Rough figures, taken from calculations and perturbed at random

Q: What does approximate HSE06 give for the $\mathrm{Y_{Al}}$-$\mathrm{Zn_{Al}}$ complex in corundum (alumina)?
A: The (+2/+1) thermodynamic transition level above the valence band edge is 0.29 eV.

Task: estimate the approximate HSE06 result for a vacancy of Si next to a vacancy of Si in 4H-SiC [P63mc] (remark: v_Si–v_Si(-1) can rearrange into a lower defect; v_Si–v_Si(-2) can rearrange into a lower defect; the host may rearrange around v_Si–v_Si(-1)).
Answer: (−1/−2) thermodynamic transition level above the valence band edge 2.14 eV